Machine-learning estimates, not calculations

{"formula": "monoclinic HfO2", "sg": "P21/c", "case": "Ni_Hf-F_i pair", "xc": "ML-predicted HSE06", "remark": "shallow levels aren't counted", "transition level above valence band (0/-1) [eV]": 1.36}
{"formula": "4H-SiC", "sg": "P63mc", "case": "single F atom replacing C and O occupying one C site on neighbouring sites", "xc": "ML-estimated HSE06", "remark": "shallow levels aren't counted", "energy of the +5/+3 transition above the valence band top [eV]": 0.17}
{"formula": "c-Si", "case": "Ta_Si substitution next to a Si vacancy", "xc": "ML-HSE06", "remark": "shallow levels aren't counted", "-1/-2 ionization level above the VBM [eV]": 1.09}
{"formula": "zinc-blende GaAs", "case": "Ta_Ga substitution paired with an extra, interstitial carbon atom", "xc": "ML-estimated HSE06", "binding energy for E_F pinned at mid-gap [eV]": 0.87}